Machine-learning estimates, not calculations

ML-estimated HSE06 predicts that interstitial Cu as a nearest neighbour of a vacant O site in alpha-quartz SiO2 (P3221) has a binding energy evaluated at the conduction band's bottom of 0.86 eV. estimated HSE06 predicts that a complex of P replacing a Zr atom and an extra, interstitial Be atom in monoclinic ZrO2 has a binding energy (positive if they attract) (Fermi level at the host's own trapped hole's level) of 0.41 eV. ML-HSE06 gives a nearest-neighbor pair of zinc on the aluminum site and beryllium replacing an aluminum atom in α-Al2O3 a binding energy when E_F lies at the conduction band's bottom of -0.41 eV. ML-HSE06 gives Ni on Si's site next to Zn on Si's site in beta-SiC a binding energy of the pair in charge state -1 of 0.4 eV. ML-HSE06 gives the Sr_In substitutional defect and Co at an interstitial site side by side in zinc-blende InP a binding energy with pair and constituents neutral of 1.88 eV. ML-HSE06 gives Mg on W's site next to Se on W's site in bulk 2H-WSe2 a binding energy (positive if they attract) (Mg_W(0) + Se_W(0) → Mg_W–Se_W(0)) of 0.77 eV. surrogate HSE06 predicts that the Sb_Si-Cr_i pair in silicon has a binding energy (Fermi level at the conduction band's bottom) of 0.08 eV. ML-estimated HSE06 predicts that the Y_Zr-Mn_i pair in Hf0.5Zr0.5O2 in hafnia's polar orthorhombic form, with Hf and Zr in alternate (001) planes has a reaction energy gain for Y_Zr(-1) + Mn_i(+3) → Y_Zr–Mn_i(+2) of 0.73 eV. estimated HSE06 gives the Li_i-N_i pair in monoclinic HfO2 a fixed-charge binding energy (q = 0) of 0.64 eV. ML-estimated HSE06 predicts that Li on Ga's site next to interstitial Ga in wurtzite GaN has a binding energy, neutral complex from neutral partners of 7.82 eV. ML-predicted HSE06 predicts that a Be interstitial beside substitutional S on the O sublattice in monoclinic Ga2O3 has a binding energy for E_F pinned at the host's own trapped hole's level of -1.84 eV. ML-HSE06 gives F in place of one O atom next to Fe replacing a Ge atom in rutile GeO2 (P42/mnm) a binding energy for E_F pinned at the conduction band's bottom of 0.69 eV. ML-predicted HSE06 predicts that a nearest-neighbor pair of a Cr_i interstitial and substitutional nitrogen on the germanium sublattice in diamond-cubic Ge has an energy gain upon N_Ge(0) + Cr_i(+1) → N_Ge–Cr_i(+1) of 1.67 eV. ML-predicted HSE06 predicts that Lu at a site normally held by Zn as a nearest neighbour of an extra Be atom between lattice sites in wurtzite ZnO has a binding energy with pair and constituents neutral of -0.45 eV. ML-predicted HSE06 predicts that carbon replacing an arsenic atom paired with chlorine at an arsenic site in In0.5Ga0.5As, with In and Ga in alternate (001) planes (the real alloy is mostly random) has a binding energy (positive if they attract) (Fermi level at the valence band's top) of 0.6 eV. ML-HSE06 predicts that Nb substituting for Ga and Ta on the Ga sublattice on neighbouring sites in ZB GaAs has a charge-conserving binding energy for Nb_Ga(0) + Ta_Ga(+1) → Nb_Ga–Ta_Ga(+1) of 0.27 eV. surrogate HSE06 hybrid DFT predicts that a complex of the vanadium interstitial and hafnium substituting for gallium in zinc-blende gallium antimonide (F-43m) has an E_bind (isolated defects minus complex) for Hf(Ga) (q = +1) + vanadium(i) (q = 0) + e⁻ → (Hf(Ga)–vanadium(i)) (q = 0) of 0.35 eV. ML-predicted HSE06 predicts that a Sn_Si substitution beside substitutional Na on the Si sublattice in β-Si3N4 has a pair binding energy at total charge +1 of 0.39 eV. ML-estimated HSE06 predicts that the O_F-Sb_Ca pair in CaF2 (Fm-3m) has a complex binding energy for total charge +2 of -0.14 eV. ML-HSE06 predicts that Co at an interstitial site with substitutional N on the O site as its nearest neighbour in wurtzite BeO has a charge-conserving binding energy for N_O(-1) + Co_i(+2) → N_O–Co_i(+1) of 2.73 eV. estimated HSE06 predicts that a complex of an empty Hf lattice site and one In atom in place of a host Hf atom at nearest-neighbour separation in hafnon, HfSiO4 has a pair binding energy at total charge 0 of 0.38 eV. ML-estimated HSE06 predicts that I on O's site next to interstitial Li in alpha-SnO (P4/nmm) has a binding energy for E_F pinned at mid-gap of -0.02 eV. ML-HSE06 predicts that Br on O's site next to interstitial H in rhombohedral perovskite LaAlO3 has a binding energy (positive if they attract) (Br_O(+1) + H_i(-1) → Br_O–H_i(0)) of 0.49 eV. surrogate HSE06 gives substitutional As on the O site as a nearest neighbour of a single N atom replacing O in bixbyite In2O3 a binding energy (positive if they attract) (Fermi level at mid-gap) of 2.39 eV.